Machine-learning estimates, not calculations

With estimated r2SCAN+rVV10, we obtain for Yb(100)/LaCrO3(001) (remark: this method failed a lab check: work of separation) a work of separation of 1.97 J/m².
With estimated r2SCAN+rVV10, we obtain for Cmcm NiB(010) on P213 RhSi(100) a work of separation of 2.79 J/m².